Estimated by a model fitted to DFT

1. 4H-silicon carbide, Ni–C complex (Ni(i)–C(i)): ML-hybrid DFT (HSE06) (remark: shallow levels aren't counted) transition level above valence band (-1/-2) 2.72 eV
2. quartz (silica) (space group P3221), Zr–Be complex (Zr(Si)–Be(Si)): ML-hybrid DFT (HSE06) (remark: shallow levels aren't counted) transition level above valence band (+1/0) 0.07 eV